Task: estimate the ML-DFT-r2SCAN result for the amorphous SiO₂/HfO₂ interface modified by an oxide layer of 50 at.% Nb and 50 at.% Th on a cation basis (remark: a learned potential made the glass; this method failed a lab check; the HfO2 is largely crystalline).
Answer: ΔVth -0.220 V

Q: What does ML-DFT-r2SCAN give for the amorphous SiO₂/HfO₂ interface modified by an oxide layer of 75 at.% Eu and 25 at.% Yb on a cation basis (remark: a learned potential made the glass; this method failed a lab check; the HfO2 is largely crystalline)?
A: The ΔVth is -0.372 V.